Surrogate-model predictions

[surrogate HSE06] HfO2 in Pca21, one S atom in place of a host O atom and substitutional Mg on the Hf site on neighbouring sites: binding energy for Mg_Hf(-2) + S_O(+4) → Mg_Hf–S_O(+2) = 3.27 eV
[surrogate HSE06] 4H-SiC, vacancy on the C site next to an extra, interstitial F atom: binding energy (positive if they attract) (v_C(+2) + F_i(-1) → v_C–F_i(+1)) = 2.82 eV
[ML-r2SCAN] GeO2 in P42/mnm, +2 state of Ca in interstitial configuration, rutile: hopping barrier for long-range diffusion = 0.45 eV
[surrogate HSE06] wurtzite ZnO in P63mc, nearest-neighbor pair of substitutional As on the O sublattice and Ag replacing a Zn atom (remark: shallow levels aren't counted): +4/+2 level relative to the VBM = 0.47 eV
[surrogate HSE06] c-Si, substitutional Zn on the Si site immediately neighbouring a single Cl interstitial: binding energy (positive if they attract) (Zn_Si(0) + Cl_i(+1) → Zn_Si–Cl_i(+1)) = 1.24 eV
[estimated HSE06] HfZrO4 in Pc, selenium on the oxygen site beside a calcium atom occupying a hafnium site, an ordered alloy: charge-neutral pair binding energy = 2.63 eV
[ML-HSE06] zinc-blende InP, As_In-C_P complex: pair binding energy at total charge +1 = 0.93 eV
[ML-estimated HSE06] zinc-blende GaAs in F-43m, complex of Ba on the Ga site and an O_As substitution: stabilization energy of the pair in Ba_Ga(-1) + O_As(-1) → Ba_Ga–O_As(-2) = 1.27 eV